Estimated by a model fitted to DFT

Calculations on La on Al's site next to Sn on Al's site in alpha-Al2O3 (space group R-3c) with surrogate HSE06 (remark: shallow levels aren't counted) yield a double donor level (2+/+) above Ev of 0.47 eV.
With ML-HSE06, we obtain for a defect pair of a Fe interstitial defect and a substitutional Mg impurity at the Si site (Fe(i)–Mg(Si)) in 4H-SiC an Eb for Mg(Si)[0] + Fe(i)[+] ⇌ (Mg(Si)-Fe(i))[+] (isolated defects minus complex) of 1.82 eV.
With estimated HSE06, we obtain for a defect pair of a substitutional Nb impurity at the Zn site and a substitutional In impurity at the Zn site (NbZn–InZn) in ZnO an Eb for p-type limit, EF = Ev (isolated defects minus complex) of -1.28 eV.
With ML-predicted HSE06, we obtain for a defect pair of a substitutional Y impurity at the Si site and a substitutional As impurity at the O site (YSi–AsO) in quartz (SiO2) (space group #154) (remark: shallow levels aren't counted) a double donor level (2+/+) above Ev of 2.1 eV.
With ML-predicted HSE06, we obtain for a defect pair of a N-site vacancy and a substitutional Li impurity at the Si site (VN–LiSi) in Si2N2O (space group #36) an Eb for p-type limit, EF = Ev (isolated defects minus complex) of 2.44 eV.
With ML-estimated HSE06, we obtain for a defect pair of a Ni interstitial defect and a substitutional Mo impurity at the Ga site (Ni(i)–Mo(Ga)) in β-Ga2O3 an Eb for n-type limit, EF = Ec (isolated defects minus complex) of 0.36 eV.
Calculations on a defect pair of a F interstitial defect and a Cu interstitial defect (F(i)–Cu(i)) in Ge with ML-HSE06 yield an Eb for EF = Ev + Eg/2 (isolated defects minus complex) of 0.46 eV.
Calculations on a defect pair of a Ni interstitial defect and a substitutional W impurity at the Ga site (Ni(i)–W(Ga)) in GaAs with ML-predicted HSE06 yield an Eb for W(Ga)[0] + Ni(i)[0] ⇌ (W(Ga)-Ni(i))[0] (isolated defects minus complex) of 0.36 eV.
With estimated HSE06, we obtain for a defect pair of a C interstitial defect and a substitutional Mn impurity at the Hf site (C(i)–Mn(Hf)) in ferroelectric orthorhombic HfO2 (remark: shallow levels aren't counted) a triple donor level (3+/2+) above Ev of 2.05 eV.
With surrogate HSE06, we obtain for In on Ga's site next to Mn on Ga's site in zinc-blende GaP (space group F-43m) (remark: shallow levels aren't counted) an acceptor level (0/−) above Ev of 0.64 eV.
With estimated HSE06, we obtain for a defect pair of a F interstitial defect and a Cr interstitial defect (F(i)–Cr(i)) in m-ZrO2 an Eb for Cr(i)[2+] + F(i)[−] ⇌ (Cr(i)-F(i))[+] (isolated defects minus complex) of 0.76 eV.
Calculations on Ni interstitial migration in Si (2+ charge state) with ML-predicted HSE06 yield a migration barrier of 0.6 eV.
With ML-estimated HSE06, we obtain for a defect pair of a substitutional W impurity at the B site and a substitutional P impurity at the N site (WB–PN) in h-BN an Eb for neutral defects (isolated defects minus complex) of 1.72 eV.
Calculations on a defect pair of a substitutional Zn impurity at the Si site and a substitutional C impurity at the Si site (ZnSi–CSi) in β-Si3N4 with ML-estimated HSE06 yield an Eb for C(Si)[+] + Zn(Si)[0] ⇌ (C(Si)-Zn(Si))[+] (isolated defects minus complex) of 1.11 eV.
With ML-predicted HSE06, we obtain for a defect pair of a substitutional W impurity at the Al site and a substitutional Mg impurity at the Al site (WAl–MgAl) in AlN (remark: shallow levels aren't counted) an acceptor level (0/−) above Ev of 4.41 eV.
Calculations on Mn interstitial migration in MgO (1+ charge state) with estimated HSE06 yield a migration barrier of 0.39 eV.